Values estimated by a neural network for possibly hypothetical materials (not first-principles results)

SrAs4 (P2_1/c), (001) face, from the bulk band edges by ML-r2SCAN meta-GGA -> IP 3.74 eV
Sr4H5(PtH)(PtH2) (C2/m) by ML-r2SCAN meta-GGA -> enthalpy of formation -0.74 eV/atom
WIr3/6H-SiC(0001) stack by ML-r²SCAN with HSE06 band edges (remark: this method failed a lab check) -> Schottky barrier height for electrons 1.79 eV
AcCrB4Au2O12 (Amm2) by ML-G0W0 with spin-orbit coupling -> estimated band gap 3.11 eV
LiAuSi (F-43m) by ML-r2SCAN meta-GGA -> estimated band gap 0.00 eV
La3Bi5O12 (P1) by ML-HSE06 hybrid DFT -> optical permittivity ε_opt 4.54
Sr(001) on MoN(10−10) (δ-MoN structure) by ML-r²SCAN+rVV10 (remark: this method failed a lab check) -> work of separation (WoS) 1.77 J/m2
K5GeO3(NH)(NH2) (P-1) by ML-r2SCAN meta-GGA (remark: without LO-TO splitting) -> highest optical phonon frequency at Γ 3555 cm⁻¹
CsK2ReO4 (I-4) by ML-HSE06 hybrid DFT -> enthalpy of formation -1.63 eV/atom
NaMnW2O6 (C2/c) by ML-r2SCAN meta-GGA -> G-modulus 50 GPa
RaZnSe2 (I-42d), (101) face, from the bulk band edges by ML-HSE06 hybrid DFT -> IP 5.05 eV
amorphous 84.9SiO2–11.7B2O3–3.4ZrO2 (mol%) by ML-r²SCAN+rVV10 (remark: a learned potential made the glass) -> Young's modulus (Y) 54 GPa
Ba3AlSb3 (Pnma), (010) surface, from the bulk band edges by ML-r²SCAN+rVV10 -> IP 3.16 eV
a-Al0.73Si0.27O1.336N0.2 by ML-r²SCAN+rVV10 (remark: a learned potential made the glass) -> formation energy per atom -2.86 eV/atom
LaCuS2 (P2_1/c), La-site Mg (Mg_{La}) by ML-HSE06 hybrid DFT (remark: further charges may be stable) -> (+1/0) defect level above the top of the valence band 0.11 eV
PbTiO3–Sr0.5Pb0.5TiO3 heterointerface (substrate: PrScO3(001)) by an ML model of a dielectric-dependent hybrid + spin-orbit coupling (remark: this method failed a lab check) -> VBO (first layer relative to the second layer) 0.14 eV
ZnAl6Si2 (C2/m), (001) surface by ML-r2SCAN meta-GGA -> surface formation energy 0.79 J/m2
CsCd2GaS4 (I-4), (102) face by ML-r2SCAN meta-GGA -> surface formation energy 0.39 J/m2
Ni2ZrAl (Fm-3m), (110) face by ML-RPBE -> DFT (RPBE) adsorption energy for O* -1.92 eV
orthorhombic ZrGe2(010)/rhombohedral Bi2Te3(0001) interface by ML-r²SCAN+rVV10 (remark: this method failed a lab check) -> work of interfacial separation 1.15 J/m2
Rb4Ga2Te9PtAu2 (Pmn21) by ML-HSE06 hybrid DFT -> estimated band gap 1.13 eV
Ba6InSnIr2 (P3m1), (11-20) surface by ML-RPBE -> *CO adsorption energy ΔE from RPBE -1.63 eV
a-Ga14Ge4Se82 by an ML model of a learned potential -> mass per unit volume 4.25 g/cm3
Al0.5625Ga0.4375As–InAs0.8125Sb0.1875 heterointerface (substrate: CdS0.625Se0.375(110)) by ML-HSE06 + spin-orbit coupling (remark: this method failed a lab check) -> VBO (first layer relative to the second layer) -0.51 eV
Au3Cu on diamond(110) by ML-r²SCAN with HSE06 band edges (remark: this method failed a lab check) -> Schottky barrier height for electrons 3.85 eV
CuTiTeO5 (P2_1/c), (011) face by ML-r2SCAN meta-GGA -> energy of adsorption of COOH (r²SCAN meta-GGA) -0.50 eV
La3ZnAlS7 (P63) by ML-r²SCAN and HSE06 -> optical permittivity ε_opt 5.85
crystalline WZrC2 on top of HfO2 by ML-r2SCAN meta-GGA (remark: a learned potential made the glass) -> unrelaxed work of separation 1.85 J/m2
Lu5Co4Si14 (P2_1/c), neutral Si-site vacancy (V_{Si}), Si-rich limit by ML-r2SCAN meta-GGA -> formation enthalpy 0.97 eV
B0.8Al0.2O1.5/Ge by ML-r²SCAN with hybrid band edges (remark: a learned potential made the glass; this method failed a lab check) -> electron tunneling barrier 4.72 eV
LaMnO(PO4) (P-1), neutral O vacancy, O-rich by ML-r2SCAN meta-GGA -> formation enthalpy 4.73 eV
YbHf2Ga3NiP (I41md) by ML-r²SCAN, quasi-harmonic to first order -> direction-averaged linear expansion coefficient αL(300 K) computed with the r2SCAN functional 10.6 10⁻⁶/K